Estimates for ideal, clean interfaces

| crystal | functional | remark | work of separation [J m⁻²] |
|---|---|---|---|
| Al(111)/Si2N2O(010) (sinoite type) interface | ML-estimated r²SCAN+rVV10 | this method failed its lab check | 1.91 |
| Pca2_1 ZrO2(100)/Cmcm CaSO4(010) | ML-estimated r²SCAN+rVV10 | - | 0.81 |